Estimated by a model fitted to DFT

ML-estimated hybrid DFT (HSE06) gives a nearest-neighbor $\mathrm{Ca_{Hf}}$–$\mathrm{Fe_{i}}$ pair in monoclinic HfO$_{2}$ (space group P2$_{1}$/c, monoclinic) a binding energy of the complex (neutral defects, positive = bound) of 5.02 eV.